Estimates, from a fitted model

compound | ML-estimated energy gap [electronvolts]
Sr10Ce2Ti3O20, 3.33
Ca₇Ba₆H₂₆, 3.63
CdCsAgGeSe₄, 1.82
LaCu₀.₃₉₆Ag₀.₀₀₄Te₂, 0.58
Cd₀.₉Zn₀.₁GdBrO₂, 3.86
Mg₁.₉S₀.₁Ge, 0.81
tetragonal AgGaCd₂Se₄ (I4̄2m, No. 121), 1.43
RbAg₅P₂O₈, 2.66